Estimates only: a machine-learned model predicted what each named method would give, and no value below is a calculation or measurement. Some random noise has been added.

The complex binding energy (sum of the two neutral formation energies minus that of the neutral pair) for substitutional Ba on the Ge site adjacent to the C_i defect in SiGe, according to ML-HSE06, is 1.77 eV.
Using ML-HSE06, we find that the pairing energy (isolated neutral defects minus neutral pair, positive if bound) for substitutional Se adjacent to one Ni atom in place of a host Si atom in Si is 2.3 eV.
As for the defect in silicon made by adding an extra Nb atom between lattice sites to a monovacancy with two Al substituted in its first shell, the capture energy (drop in energy on adding one neutral interstitial to the neutral cluster) with ML-HSE06 comes out at 2.4 eV.
Estimated defect-pair binding energy for the Sr-on-Ge substitution with a single Ga atom replacing Si as its nearest neighbour in SiGe (F-43m) (remark: all defects neutral) (ML-HSE06): 0.7 eV.
ML-HSE06 puts the binding energy (neutral pair relative to its separate neutral parts, positive if bound) for a single Zr atom replacing Si with Re at a site normally held by Ge as its nearest neighbour in SiGe, ordered as zinc blende (the real alloy is random) at 1.86 eV.
With exchange and correlation described by ML-HSE06, the pair dissociation energy (energy needed to split the neutral pair into isolated neutral defects) for substitutional Nb on the Si site and Co on the Si sublattice side by side in silicon is 2.7 eV.
